Machine-learning estimates, not calculations

{"compound": "I41md NbAs (001) on Cmcm ZrSi (010)", "method": "estimated r²SCAN+rVV10", "work of separation [J/m²]": 4.15}